ML-r2SCAN+rVV10 with HSE06 band edges predicts that cubic TiN(100) on a monoclinic Bi₂O₃(010) substrate (remark: this method failed a lab check) has an electron barrier of 0.47 eV.
ML-r2SCAN+rVV10 with HSE06 band edges predicts that tetragonal FePd(001) on a hexagonal SrAs(101̄0) substrate (remark: this method failed a lab check) has an electron barrier of -0.08 eV.
ML-r2SCAN+rVV10 with HSE06 band edges predicts that trigonal Ta₂C(0001) on a monoclinic CaGa₄O₇(110) substrate, lattice match 2 (remark: this method failed a lab check) has an electron barrier of 0.28 eV.
ML-r2SCAN+rVV10 with HSE06 band edges gives cubic SrTl(110) on a monoclinic Bi₂Se₃O₁₀(111̄) substrate (remark: this method failed a lab check) an electron barrier of 0.63 eV.
ML-r2SCAN+rVV10 with HSE06 band edges gives tetragonal Fe₂B(101) on a rhombohedral RbLuSe₂(101̄1) substrate (remark: this method failed a lab check) an electron barrier of 0.74 eV.
ML-r2SCAN+rVV10 with HSE06 band edges predicts that body-centered tetragonal In(101) on a zinc-blende AlSb(111)B substrate (remark: this method failed a lab check) has an electron barrier of 1.14 eV.
ML-r2SCAN+rVV10 with HSE06 band edges gives trigonal Ta₂C(011̄1) on an orthorhombic LaFeO₃(110) substrate (remark: this method failed a lab check) an electron barrier of 1.17 eV.
ML-r2SCAN+rVV10 with HSE06 band edges predicts that Pm-3m NiAl(110) on F-43m AlAs(110) (remark: this method failed a lab check) has an electron barrier of 0.67 eV.
ML-r2SCAN+rVV10 with HSE06 band edges gives cubic ThN(100) on a monoclinic Al₂Ge₂O₇(111̄) substrate (remark: this method failed a lab check) an electron barrier of 0.68 eV.
ML-r2SCAN+rVV10 with HSE06 band edges predicts that cubic TiRu(110) on a cubic GaAs(100) substrate (remark: this method failed a lab check) has an electron barrier of 0.98 eV.
ML-r2SCAN+rVV10 with HSE06 band edges predicts that tetragonal Mo₂B(001) on a rock-salt KF(100) substrate, lattice match 2 (remark: this method failed a lab check) has an electron barrier of 2.08 eV.
ML-r2SCAN+rVV10 with HSE06 band edges gives monoclinic Ta₂Se₃(101̄) on a rock-salt MgO(100) substrate (remark: this method failed a lab check) an electron barrier of 4.78 eV.
ML-r2SCAN+rVV10 with HSE06 band edges gives Pm-3m HoRh(100) on I23 Bi12SiO20(100) (remark: this method failed a lab check; 4f levels left out) an electron barrier of 0.59 eV.
ML-r2SCAN+rVV10 with HSE06 band edges gives I41/amd Zr9S2(110) on Fm-3m SrTe(100) (remark: this method failed a lab check) an electron barrier of 0.25 eV.
ML-r2SCAN+rVV10 with HSE06 band edges gives I4/mcm V5Si3(100) on Pbam PbZrO3(001) (remark: this method failed a lab check) an electron barrier of 0.54 eV.
ML-r2SCAN+rVV10 with HSE06 band edges predicts that C2/m NbSb2(20-1) on R-3 CrGeTe3(0001) (remark: this method failed a lab check) has an electron barrier of 0.41 eV.
ML-r2SCAN+rVV10 with HSE06 band edges gives tetragonal TiAl(110) on a cubic Si(100) substrate (remark: this method failed a lab check) an electron barrier of 0.48 eV.
ML-r2SCAN+rVV10 with HSE06 band edges gives Cmcm TiSi2(010) on P3221 SiO2(10-10) (remark: this method failed a lab check) an electron barrier of 3.13 eV.
ML-r2SCAN+rVV10 with HSE06 band edges gives cubic Co₂MnGa(100) on a tetragonal Ba₂TiSi₂O₈(100) substrate (remark: this method failed a lab check) an electron barrier of 1.33 eV.
ML-r2SCAN+rVV10 with HSE06 band edges predicts that fcc Ag(110) on a chalcopyrite CuAlTe₂(001) substrate (remark: this method failed a lab check) has an electron barrier of 1.61 eV.
ML-r2SCAN+rVV10 with HSE06 band edges predicts that fcc Pd(100) on a tetragonal Ga₂AsP(001) [zincblende (100)] substrate (remark: this method failed a lab check) has an electron barrier of 1.21 eV.
ML-r2SCAN+rVV10 with HSE06 band edges gives P63/mmc Sr(10-11) on F-43m GaP(110) (remark: this method failed a lab check) an electron barrier of 1.19 eV.
ML-r2SCAN+rVV10 with HSE06 band edges gives hexagonal Ti(0001) on a tetragonal ZnF₂(101) substrate (remark: this method failed a lab check) an electron barrier of 0.99 eV.
ML-r2SCAN+rVV10 with HSE06 band edges gives Fd-3m TiW(111) [bcc (111)] on Fm-3m SrTe(100) (remark: this method failed a lab check) an electron barrier of 0.30 eV.
ML-r2SCAN+rVV10 with HSE06 band edges predicts that cubic YSb(100) on a cubic BAs(111)A substrate, lattice match 3 (remark: this method failed a lab check) has an electron barrier of 1.30 eV.
ML-r2SCAN+rVV10 with HSE06 band edges gives fcc Ag(100) on an orthorhombic Ba₂ZnSb₂(010) substrate (remark: this method failed a lab check) an electron barrier of 0.16 eV.
ML-r2SCAN+rVV10 with HSE06 band edges predicts that cubic Ca(111) on a defect chalcopyrite ZnIn₂Se₄(100) substrate (remark: this method failed a lab check) has an electron barrier of 0.04 eV.
ML-r2SCAN+rVV10 with HSE06 band edges predicts that Pa-3 PdAs2(100) on F-43m InP(110) (remark: this method failed a lab check) has an electron barrier of 0.49 eV.
ML-r2SCAN+rVV10 with HSE06 band edges gives I4/mcm CuAl2(110) on Pbcm SnO(100) (remark: this method failed a lab check) an electron barrier of 0.48 eV.
ML-r2SCAN+rVV10 with HSE06 band edges predicts that Fm-3m CoSi2(111) on Cmcm InVO4(010) (remark: this method failed a lab check) has an electron barrier of 1.26 eV.
ML-r2SCAN+rVV10 with HSE06 band edges gives tetragonal Hf₂Si(211) on a trigonal Nd₂O₂Se(011̄1) substrate, lattice match 2 (remark: this method failed a lab check; 4f levels left out) an electron barrier of 0.69 eV.
ML-r2SCAN+rVV10 with HSE06 band edges gives hexagonal Zr(101̄1) on an orthorhombic TlAgTe(100) substrate (remark: this method failed a lab check) an electron barrier of 0.20 eV.